Output of a DFT surrogate for materials that may not exist

RaAg₂P₂ (space group P4₃32)
functional: ML-r²SCAN
estimated minimum direct energy gap: 0.50 eV

CsVO₂(SO₄) (space group Pbcm)
functional: ML-r²SCAN
phonon band centre: 448 cm-1